Estimated by a model fitted to DFT

With ML-predicted r2SCAN+rVV10, we obtain for a cubic Ti$_{3}$InN(111)/cubic Cu$_{2}$O(111) stack (remark: this method failed a lab check: work of separation) a work of separation of 4.31 J/m².
With ML-predicted r2SCAN+rVV10, we obtain for a cubic PrHg(110)/hexagonal Ta$_{4}$AlC$_{3}$(0001) stack a work of separation of 2.78 J/m².
With ML-predicted r2SCAN+rVV10, we obtain for Ce(001) on K-ended KMgF3(001) (cubic perovskite structure) (remark: this method failed a lab check: a work of adhesion's change between two substrates) a work of separation of 0.47 J/m².
Calculations on a cubic CoSb$_{3}$(110)/tetragonal AgInTe$_{2}$(110) stack with ML-predicted r2SCAN+rVV10 yield a work of separation of 0.95 J/m².
With ML-predicted r2SCAN+rVV10, we obtain for a cubic NiMnSb(111)/trigonal SiO$_{2}$(10-10) stack (remark: this method failed a lab check: work of separation) a work of separation of 2.57 J/m².
Calculations on a hexagonal Lu(0001)/TiO$_{2}$(100) [P4$_{2}$/mnm] stack with ML-predicted r2SCAN+rVV10 (remark: this method failed a lab check: work of separation) yield a work of separation of 2.83 J/m².
With ML-predicted r2SCAN+rVV10, we obtain for a hexagonal LaZn$_{5}$(11-21)/W(110) [Pm-3n] stack a work of separation of 3.48 J/m².
Calculations on Tl(0001)/Mo-terminated Mo$_{3}$Si(110) with ML-predicted r2SCAN+rVV10 (remark: this method has passed no lab check, and failed one on pairs that react) yield a work of separation of 2.23 J/m².
Calculations on a rhombohedral Cs$_{2}$O(0001)/monoclinic BiVO$_{4}$(010) stack with ML-predicted r2SCAN+rVV10 yield a work of separation of 0.65 J/m².
Calculations on Im-3m V(100) on Fm-3m Xe(110) with ML-predicted r2SCAN+rVV10 (remark: this method failed a lab check: work of separation) yield a work of separation of 0.21 J/m².
Calculations on a trigonal PdTe$_{2}$(0001)/hexagonal La(0001) stack with ML-predicted r2SCAN+rVV10 yield a work of separation of 2.39 J/m².
With ML-predicted r2SCAN+rVV10, we obtain for a cubic Po(100)/orthorhombic AlInN$_{2}$(110) [wurtzite (10-10)] stack (remark: this method failed a lab check: work of separation) a work of separation of 0.98 J/m².
With ML-predicted r2SCAN+rVV10, we obtain for a tetragonal TaTe$_{4}$(110)/orthorhombic LaGaO$_{3}$(001) stack (remark: this method failed a lab check: work of separation) a work of separation of 0.34 J/m².
Calculations on an orthorhombic NaMgF$_{3}$(010)/trigonal CaI$_{2}$(0001) stack with ML-predicted r2SCAN+rVV10 yield a work of separation of 0.23 J/m².
With ML-predicted r2SCAN+rVV10, we obtain for a trigonal Ag$_{2}$F(10-10)/cubic Co$_{2}$MnGa(111) stack a work of separation of 2.44 J/m².
With ML-predicted r2SCAN+rVV10, we obtain for a TiSi$_{2}$(010) [Fddd]/hexagonal AuSn(10-11) stack a work of separation of 2.02 J/m².